Rough figures, taken from calculations and perturbed at random

| crystal | space group | case | method | remark | result |
|---|---|---|---|---|---|
| θ-Al2O3 | - | F_O-V_O pair | approximate HSE06 | - | E_B (neutral) 0.95 eV |
| c-Si | - | Ga substituting for Si with Ga substituting for Si as its nearest neighbour | approximate HSE06 | - | energy lowering upon pairing, Ga_Si(-1) + Ga_Si(-1) → Ga_Si–Ga_Si(-2) -0.94 eV |
| zinc-blende InP | - | Co interstitial with charge +1, unpaired electrons: 2 | approximate HSE06 | The search reached its limit of time before it had tried every likely hop, so a lower path is likelier than usual | long-range migration barrier (in all three dimensions) 0.6 eV |
| cubic Y2O3 | - | Zr-on-Y substitution paired with a single Zr atom replacing Y at nearest-neighbour distance | approximate HSE06 | - | transition level below conduction band (-1/-2) 0.01 eV |
| β-Si3N4 | - | C on Si's site next to O on N's site | approximate HSE06 | - | transition level for 0/-1 relative to the VBM 3.99 eV |
| HfZrO4 | Pc | C on the O sublattice and the Y-on-Hf substitution side by side, an ordered alloy | approximate HSE06 | - | transition level above valence band (+1/-1) 3.08 eV |
| 4H-SiC | - | complex of C on the Si site and a H atom at an interstitial site | approximate HSE06 | - | pair binding energy at total charge -1 0.7 eV |
| zinc-blende GaAs | - | Se on As's site next to a vacancy of Ga | approximate HSE06 | - | transition level for -1/-2 relative to the VBM 0.17 eV |
| zinc-blende ZnSe | - | V_Zn vacancy beside Li replacing a Zn atom | approximate HSE06 | Li_Zn–v_Zn can rearrange into a lower defect; the host may rearrange around v_Zn(+1) | binding energy (positive if they attract) (Li_Zn(-1) + v_Zn(+1) → Li_Zn–v_Zn(0)) 0.24 eV |
| BN | F-43m | Mg on B's site next to O on N's site | approximate HSE06 | - | reaction energy gain for Mg_B(-1) + O_N(+1) → Mg_B–O_N(0) 1.48 eV |
| wurtzite GaN | - | Mn substituting for Ga and the As_N substitutional defect side by side | approximate HSE06 | - | complex binding energy, As_N(0) + Mn_Ga(0) → As_N–Mn_Ga(0) 0.68 eV |
| MgO | Fm-3m | O vacancy beside Ga replacing a Mg atom | approximate HSE06 | - | binding energy (positive if they attract) (Ga_Mg(+1) + v_O(+1) → Ga_Mg–v_O(+2)) -0.25 eV |
| w-AlN | - | Ca_Al substitution next to a H interstitial | approximate HSE06 | - | binding energy of the complex formed via Ca_Al(-1) + H_i(+1) → Ca_Al–H_i(0) 1.82 eV |
| β-Ga2O3 | - | substitutional S on the O site in the first coordination shell of one Li atom in place of a host Ga atom | approximate HSE06 | Li_Ga–S_O(+6) may not be converged; S_O(+4) may not be converged; the host may rearrange around S_O(+4) | binding energy evaluated at the host's own trapped hole's level 6.13 eV |
| bulk 2H-MoS2 | - | nearest-neighbor pair of a missing S atom and an O_S substitution | approximate HSE06 | - | binding energy (positive if they attract) (O_S(0) + v_S(0) → O_S–v_S(0)) 0.27 eV |
| C | Fd-3m | complex of Al replacing a C atom and a B atom occupying a C site | approximate HSE06 | - | ε(+1/0) − E_V 0.7 eV |